Machine-learning estimates for materials that may not exist (not simulated directly)

Crystal & Symmetry & Case & Functional & Remark & Result \\
\hline
Re$_3$Hf/amorphous HfSiO$_4$ interface & - & - & ML-DFT-r2SCAN & a learned potential made the glass; this method failed a lab check & effective workfunction Φ$_{eff}$ 4.09 eV \\
tetragonal FeGe$_2$Mn$_2$ & I4/mmm & neutral manganese-site vacancy, Mn-rich & ML-DFT-r2SCAN & - & ΔE$_f$ 0.74 eV \\
tetragonal GaIr$_2$Ta & P$\bar{4}$m2 & - & ML-r2SCAN+rVV10 & - & elastic shear modulus 95 GPa \\
(001) tetragonal ordered Mg$_{0.25}$Zn$_{1.75}$CuO$_3$ surface & P4/nmm & - & ML-r2SCAN+U+rVV10 & - & ionization potential 4.87 eV \\
(010) triclinic S$_{12}$Y$_7$ surface & P$\bar{1}$ & - & ML-DFT-r2SCAN & - & specific surface energy 0.62 J/m^2 \\
amorphous Al$_{0.7}$Si$_{0.3}$O$_{1.2}$N$_{0.3}$/single-layer MoS$_2$ & - & - & ML-r2SCAN with hybrid band edges & a learned potential made the glass; this method failed a lab check & conduction band offset (Al$_{0.7}$Si$_{0.3}$O$_{1.2}$N$_{0.3}$ relative to MoS$_2$) 2.21 eV \\
ZrRhAl & Pnma & - & ML-DFT-r2SCAN & - & bulk resistivity at room temperature 55 μΩ-cm \\
fersmite (calcium metaniobate) & - & (110) slab & ML-r2SCAN+rVV10 & - & specific surface energy 1.17 J/m^2 \\